Ba1 Be1 Se2 in #122, (102) face, from the bulk band edges
functional: ML-HSE06
ionization potential: 5.02 eV

Ca1 Ga1 O8 Rb6 V1 in #13, (001) face, from the bulk band edges
functional: ML-r²SCAN
ionization potential: 2.91 eV

Cs1 F1 O2 S1 in #11, (11-2) face, from the bulk band edges
functional: ML-r²SCAN
ionization potential: 6.61 eV

Na1 O6 Pt1 Te1 in #15, (110) face, from the bulk band edges
functional: ML-HSE06
ionization potential: 7.43 eV